Estimated by a model fitted to DFT

ML-estimated HSE06 run on θ-Al2O3 (C2/m), Al_O-Fe_i pair (remark: shallow levels aren't counted) finished: +1/0 thermodynamic level (from VBM) = 4.06 eV
ML-r2SCAN run on GaN (P63mc), Ag migration by the interstitial mechanism, wurtzite, charge +2 finished: migration enthalpy = 0.84 eV
surrogate DFT-HSE06 run on alpha-quartz silicon dioxide, vanadium interstitial next to Te at the O position finished: E_bind for neutral pair from neutral constituents (isolated defects minus complex) = 1.03 eV
surrogate HSE06 run on c-Si, nearest-neighbour configuration of interstitial Na and a single Na interstitial finished: binding energy with pair and constituents neutral = -0.03 eV
ML-estimated HSE06 run on monoclinic HfO2 (P21/c), complex of C on the O site and K at a Hf site finished: binding energy of the -3 complex = 1.17 eV
ML-estimated HSE06 run on w-AlN, single Se atom replacing N next to the La-on-Al substitution (remark: shallow levels aren't counted) finished: +1/0 level below the conduction band minimum = 0.51 eV
estimated HSE06 run on 4H-SiC (P63mc), nearest-neighbour pair of Pt occupying one Si site and Te on the Si sublattice finished: complex binding energy, Pt_Si(0) + Te_Si(+2) → Pt_Si–Te_Si(+2) = 0.17 eV
ML-HSE06 run on bixbyite In2O3, S on O's site next to Te on O's site finished: binding energy of the pair in charge state +4 = -0.06 eV